Learned estimates of DFT results for materials that may not exist (not calculations)

When the junction between LaAlxSc1−xO3 (x = 0.5) and strontium hafnate, pseudomorphic on KTa0.5Nb0.5O3(001) is calculated with an ML model of a dielectric-dependent hybrid with spin–orbit coupling (remark: this method failed a lab check), the hole barrier from the first layer into the second is 0.48 eV.
We ran ML-DFT-r2SCAN on dilute-limit Cu incorporation in metallic silver (No. 194) and found that its heat of solution from its element is 0.44 eV.
We ran ML-r2SCAN and r2SCAN+rVV10 on Hg4P2Se3 (P2221) and found that its static dielectric constant is 22.6.
We ran ML-DFT-r2SCAN on the (105) facet of ScTi2 (No. 141) and found that its surface energy is 1.65 J/m2.
We ran ML-r2SCAN+rVV10 with HSE06 band edges on a film of tungsten mononitride (0001) on Ag2BaSnS4(001) (remark: this method failed a lab check) and found that its electron barrier is 1.05 eV.
When SmTaO4 (P2/c) is calculated with ML-DFT-HSE06, the electronic permittivity is 4.08.
We ran ML-DFT-r2SCAN on Lu4Zn15In6O30 (P21) (temperature: 300) and found that its mean lattice thermal conductivity with one isotope of each element at 300 K by the Boltzmann equation in r2SCAN is 8.4 W/(m K).
When Pa-3 PdSb2(100) on Cmcm Ta3N5(110) is calculated with ML-r2SCAN+rVV10 with HSE06 band edges (remark: this method failed a lab check), the electron barrier is 0.42 eV.
We ran ML-r2SCAN+rVV10 with HSE06 band edges on zirconium(0001) deposited on diamond-structured carbon(111) and found that its electron barrier is 3.98 eV.
When cobalt aluminide deposited on silicon(110), with interfacial Sn is calculated with ML-DFT-r2SCAN, the interface energy is 0.93 J/m².
We ran ML-DFT-r2SCAN on AlMnZn4 (No. 216) and found that its plasma frequency is 3.59 eV.
When the (107) facet of SrSc2Fe6Si6 (No. 139) is calculated with ML-DFT-r2SCAN, the work function is 3.80 eV.
We ran ML-HSE06 with spin–orbit coupling on the junction between InxGa1−xAs (x = 0.375) and ZnS1−xTex (x = 0.6875), pseudomorphic on GaAs(001) (remark: this method failed a lab check) and found that its electron barrier from the first layer into the second is 0.80 eV.
When the (100) facet of Hf6Ta2Ti4Be3N10 (No. 63) is calculated with ML-DFT-r2SCAN, the surface energy is 2.38 J/m2.
When amorphous Zn0.47In0.45W0.08O1.385 is calculated with ML-r2SCAN+rVV10 (remark: a learned potential made the glass), the formation energy is -1.75 eV/atom.
We ran ML-r2SCAN+rVV10 on tin(100) deposited on osmium dioxide (101) (remark: this method failed a lab check) and found that its work of separation is 1.47 J/m².
We ran ML-DFT-r2SCAN on the (10-14) facet of SnNb2(GeP3O12)(PO4)3 (No. 146) and found that its surface energy is 1.13 J/m2.
When CuZnO4 (No. 65) is calculated with ML-r2SCAN+U, the estimated band gap is 0.00 eV.
We ran ML-r2SCAN+rVV10 on ordered Ga0.875Al0.125Sb (No. 216) (at 300 K) and found that its isotopically pure lattice thermal conductivity is 37 W/(m K).
When ScSb3Te6 (No. 12) is calculated with ML-DFT-r2SCAN, the estimated band gap is 0.78 eV.
We ran ML-DFT-r2SCAN on AlRu3 on amorphous ZrO2 (remark: a learned potential made the glass) and found that its unrelaxed work of separation is 2.37 J/m².
We ran ML-r2SCAN with hybrid band edges on amorphous Ga0.7Zr0.3O1.65 on InSb (remark: a learned potential made the glass; this method failed a lab check) and found that its electron barrier is 1.87 eV.
When Sc2ZrAl (No. 139) is calculated with ML-DFT-r2SCAN, the estimated band gap is 0.00 eV.
When Ca2PtSn (R3m) is calculated with ML-r2SCAN+rVV10, the formation energy is -0.80 eV/atom.